{"compound": "β-In0.25Lu1.75O3–β-Al1.25In0.25Ga0.5O3 heterointerface (substrate: β-AlGaO3(010))", "method": "an ML model of a dielectric-dependent hybrid + SOC", "remark": "this method failed a lab check", "VBO (β-In0.25Lu1.75O3 − β-Al1.25In0.25Ga0.5O3) [eV]": 0.93}
{"compound": "strontium titanate–KTa0.75Nb0.25O3 heterointerface (substrate: PbSnO3(001))", "method": "an ML model of a dielectric-dependent hybrid + SOC", "remark": "this method failed a lab check", "VBO (SrTiO3 − KTa0.75Nb0.25O3) [eV]": 0.29}
{"compound": "PbTiO3/KNbO3 on BiScO3(001)", "method": "an ML model of a dielectric-dependent hybrid + SOC", "remark": "this method failed a lab check", "VBO (PbTiO3 − KNbO3) [eV]": 0.86}
{"compound": "LaSc0.75In0.25O3–SrZr0.25Hf0.75O3 heterointerface (substrate: Ba0.5Pb0.5Zr0.5Ti0.5O3(001))", "method": "an ML model of a dielectric-dependent hybrid + SOC", "remark": "this method failed a lab check", "VBO (LaSc0.75In0.25O3 − SrZr0.25Hf0.75O3) [eV]": 0.55}
{"compound": "barium titanate–yttrium scandate heterointerface (substrate: LaAl0.25In0.75O3(001))", "method": "an ML model of a dielectric-dependent hybrid + SOC", "remark": "this method failed a lab check", "VBO (BaTiO3 − YScO3) [eV]": 0.30}
{"compound": "strontium hafnate–sodium antimonate heterointerface (substrate: CaTiO3(001))", "method": "an ML model of a dielectric-dependent hybrid + SOC", "remark": "this method failed a lab check", "VBO (SrHfO3 − NaSbO3) [eV]": 0.73}
{"compound": "strontium zirconate–KTaSe3 heterointerface (substrate: K0.5Na0.5TaO3(001))", "method": "an ML model of a dielectric-dependent hybrid + SOC", "remark": "this method failed a lab check", "VBO (SrZrO3 − KTaSe3) [eV]": -0.53}
{"compound": "potassium tantalate–Ba0.5Pb0.5SnO3 heterointerface (substrate: KTa0.75Nb0.25O3(001))", "method": "an ML model of a dielectric-dependent hybrid + SOC", "remark": "this method failed a lab check", "VBO (KTaO3 − Ba0.5Pb0.5SnO3) [eV]": -0.30}
{"compound": "lead metastannate–Ba0.5Pb0.5HfO3 heterointerface (substrate: KTa0.5Sb0.5O3(001))", "method": "an ML model of a dielectric-dependent hybrid + SOC", "remark": "this method failed a lab check", "VBO (PbSnO3 − Ba0.5Pb0.5HfO3) [eV]": -0.07}
{"compound": "BiIn0.75Lu0.25O3/PbHfO3 on BaTi0.25Ge0.75O3(001)", "method": "an ML model of a dielectric-dependent hybrid + SOC", "remark": "this method failed a lab check", "VBO (BiIn0.75Lu0.25O3 − PbHfO3) [eV]": 0.20}
{"compound": "Ba0.5Pb0.5TiO3–La0.5Y0.5ScO3 heterointerface (substrate: LaAl0.5Ga0.5O3(001))", "method": "an ML model of a dielectric-dependent hybrid + SOC", "remark": "this method failed a lab check", "VBO (Ba0.5Pb0.5TiO3 − La0.5Y0.5ScO3) [eV]": 1.00}
{"compound": "Sr0.5Pb0.5ZrO3/CaZrO3 on LaAl0.5Y0.5O3(001)", "method": "an ML model of a dielectric-dependent hybrid + SOC", "remark": "this method failed a lab check", "VBO (Sr0.5Pb0.5ZrO3 − CaZrO3) [eV]": 1.32}